A fitted model's guesses for materials that may not exist

a-SrSiTaOxNy (Sr:Si:Ta = 40:36:24, O:N = 60:40) by ML-r2SCAN (remark: a learned potential made the glass) -> estimated gap with tail states 2.83 eV
Al3Zn2Co4Rh4 [Im-3m] by ML-r2SCAN -> plasma frequency 4.43 eV
Ca₂ScSbN₄ [No. 13] by ML-r2SCAN+rVV10 -> mean electron mass 0.51 m_e
BaZnAsF [No. 129], C-on-As substitution by ML-HSE06 (remark: further charges may be stable) -> transition level above valence band (0/-1) 0.51 eV